monoclinic SbIn2O3Cl3 in Cm was studied in ML-r2SCAN+rVV10, where its bulk modulus K equals 42.0 GPa.

monoclinic Al3AgLa2 in Cm was studied in ML-r2SCAN+rVV10, where its bulk modulus K equals 66 GPa.

Within ML-PBEsol, rhombohedral Sc4SrC2Se3 in R-3m is found to have a bulk modulus K of 101 GPa.

Nb4VP3 in I4/mcm was studied in ML-r²SCAN, where its bulk modulus K equals 210 GPa.